single-layer PtS2 on a Re (0001) electrode was studied in ML-r2SCAN+rVV10, where its unrelaxed work of separation W_sep equals 1.95 J/m2.
Within ML-r2SCAN+rVV10, single-layer MoSi2N4 on a PdBi2 electrode is found to have an unrelaxed work of separation W_sep of 0.31 J/m2.
Within ML-r2SCAN+rVV10, single-layer PdS2 on a NbC (100) electrode is found to have an unrelaxed work of separation W_sep of 0.99 J/m2.
monolayer WSSe (S side down) on NiTe2 was studied in ML-r2SCAN+rVV10, where its unrelaxed work of separation W_sep equals 0.29 J/m2.
Within ML-r2SCAN+rVV10, single-layer BiOCl on an Al (110) electrode is found to have an unrelaxed work of separation W_sep of 0.34 J/m2.
single-layer SnS2 on a 1T-TaS2 electrode was studied in ML-r2SCAN+rVV10, where its unrelaxed work of separation W_sep equals 0.23 J/m2.
monolayer Bi2Se3 on As(0001) was studied in ML-r2SCAN+rVV10, where its unrelaxed work of separation W_sep equals 0.28 J/m2.
Within ML-r2SCAN+rVV10, monolayer antimonene on VN(100) is found to have an unrelaxed work of separation W_sep of 0.56 J/m2.
single-layer WS2 on a Mo (100) electrode was studied in ML-r2SCAN+rVV10, where its unrelaxed work of separation W_sep equals 1.90 J/m2.
single-layer GaS on an AuIn2 (111) electrode was studied in ML-r2SCAN+rVV10, where its unrelaxed work of separation W_sep equals 0.28 J/m2.
Within ML-r2SCAN+rVV10, single-layer GeSe on a Ti (0001) electrode is found to have an unrelaxed work of separation W_sep of 5.00 J/m2.
single-layer GeS on a Pb (100) electrode was studied in ML-r2SCAN+rVV10, where its unrelaxed work of separation W_sep equals 0.42 J/m2.
Within ML-r2SCAN+rVV10, monolayer ZrS3 on Mg(10-10) is found to have an unrelaxed work of separation W_sep of 2.45 J/m2.
monolayer HfS2 on Ru(0001) was studied in ML-r2SCAN+rVV10, where its unrelaxed work of separation W_sep equals 1.62 J/m2.
Within ML-r2SCAN+rVV10, single-layer α-In2Se3 (tetrahedral In down) on an Ir (110) electrode is found to have an unrelaxed work of separation W_sep of 2.73 J/m2.
single-layer WS2 on a MoSi2 (110) electrode was studied in ML-r2SCAN+rVV10, where its unrelaxed work of separation W_sep equals 0.65 J/m2.